Machine-learning estimates, not calculations

compound & symmetry & case & method & remark & result \\
\hline
tungstenite (tungsten(IV) sulfide) & No. 194 & H_i-Ni_i & surrogate HSE06 & - & E_b for H_i^• + Ni_i^× -> (H_i-Ni_i)^• (energy released on pairing) 0.31 eV \\
A-type lanthanum sesquioxide & - & C_i-Fe_i & ML-estimated HSE06 & - & E_b for C_i^•••• + Fe_i^••• -> (C_i-Fe_i)^••••••• (energy released on pairing) -1.47 eV \\
m-hafnium(IV) oxide & - & Cd_Hf-O_Hf & surrogate HSE06 & - & E_b for neutral defects (energy released on pairing) 1.57 eV \\
AlN (aluminium nitride) & - & Cd_Al-Sc_Al & ML-HSE06 & - & E_b for Cd_Al′ + Sc_Al^× -> (Cd_Al-Sc_Al)′ (energy released on pairing) 0.03 eV \\
ZrSiO4 & I41/amd & F on O's site next to interstitial Mn & ML-predicted HSE06 & - & E_b for F_O^• + Mn_i^•••• -> (F_O-Mn_i)^••••• (energy released on pairing) -1.37 eV \\
m-zirconium(IV) oxide & - & Ba_Zr-Mn_Zr & ML-predicted HSE06 & - & E_b for Fermi level at the host's own trapped hole's level (energy released on pairing) 0.06 eV \\
Si (elemental silicon) & - & Cu_Si-Li_i & estimated HSE06 & shallow levels aren't counted & ε(0/-1) − E_v 0.63 eV \\
sapphire (aluminum(III) oxide) & - & P_O-H_i & ML-predicted HSE06 & - & E_b for neutral defects (energy released on pairing) 4.78 eV \\
CaF2 & Fm-3m & As on F's site next to interstitial H & ML-HSE06 & - & E_b for E_F = E_v + E_g/2 (energy released on pairing) 2.13 eV \\
beta-Ga2O3 & C2/m & Mg on Ga's site next to interstitial Mn & ML-predicted HSE06 & - & E_b for Mg_Ga′ + Mn_i^••• -> (Mg_Ga-Mn_i)^•• (energy released on pairing) 1.69 eV \\
wurtzite beryllium monoxide & - & Sb_Be-Cl_i & ML-HSE06 & - & E_b for neutral defects (energy released on pairing) 3.31 eV \\
2H-MoS2 & P63/mmc & Li on Mo's site next to Si on Mo's site & ML-estimated HSE06 & - & E_b for neutral defects (energy released on pairing) 1.04 eV \\
zinc-blende GaAs & F-43m & Se on As's site next to interstitial Co & surrogate HSE06 & shallow levels aren't counted & ε(+2/0) − E_v 1.21 eV \\
zinc blende Si0.5Ge0.5 & - & complex formed by an oxygen interstitial defect and a vanadium interstitial defect, an ordered alloy & ML-estimated HSE06 & - & E_b for n-type limit, E_F = E_c (energy released on pairing) 0.57 eV \\
GeO2 (germanium(IV) oxide) & No. 152 & bismuth diffusing interstitially, α-quartz, charge state +1 & ML-estimated r2SCAN & - & migration barrier 0.95 eV \\
α-quartz silicon(IV) oxide & No. 154 & B_Si-Hf_Si & ML-HSE06 & shallow levels aren't counted & ε(0/-1) − E_v 2.1 eV \\